# Surrogate-model predictions for known or invented materials

Ge1 O6 Sr1 Te1 (P312, #149), Al<sub>Ge</sub> by ML-DD-RSH-CAM (remark: further charges may be stable) -> E(−/0) - E<sub>VBM</sub> 2.82 eV
CrCd7Ge7N15 (Pna21), N vacancy by ML-r²SCAN with HSE06 band edges (remark: further charges may be stable) -> E(−/0) - E<sub>VBM</sub> 1.69 eV
ordered Ge<sub>0.5</sub>Si<sub>0.5</sub> (F-43m, #216), Ga<sub>Si</sub> by ML-DFT-HSE06 (remark: further charges may be stable) -> E(−/0) - E<sub>VBM</sub> 0.04 eV
KBaO(OH) (Cmcm), Na on K's site by ML-r²SCAN with HSE06 band edges (remark: further charges may be stable) -> E(−/0) - E<sub>VBM</sub> 4.30 eV
B2 F7 Rb1 (P1, #1), Nb<sub>B</sub> by ML-r²SCAN+rVV10 with HSE06 band edges (remark: further charges may be stable) -> E(−/0) - E<sub>VBM</sub> 8.09 eV
ordered Ga<sub>0.2</sub>Al<sub>0.8</sub>Sb (Imm2, #44), Sb<sub>Ga</sub> by ML-r²SCAN with HSE06 band edges (remark: further charges may be stable) -> E(−/0) - E<sub>VBM</sub> 1.52 eV
Li2AlGaSeS3 (P1), Pd on Al's site by ML-DFT-HSE06 (remark: further charges may be stable) -> E(−/0) - E<sub>VBM</sub> 1.75 eV
Mg2Ge (Fm-3m), Cu on Mg's site by ML-r²SCAN with HSE06 band edges (remark: further charges may be stable) -> E(−/0) - E<sub>VBM</sub> 0.00 eV